ML-r²SCAN+rVV10 gives monoclinic CsAgZrTe3 in P21/m an energy difference between the first and second conduction bands of 0.17 eV.

ML-r2SCAN predicts that Bi2TiO5 in Pnma has an energy difference between the first and second conduction bands of 0.05 eV.

ML-r2SCAN predicts that monoclinic Nd(HF)(BF4)2F in P21/m has an energy difference between the first and second conduction bands of 0.09 eV.

ML-r2SCAN gives Na2PbS2 in C2/c an energy difference between the first and second conduction bands of 0.50 eV.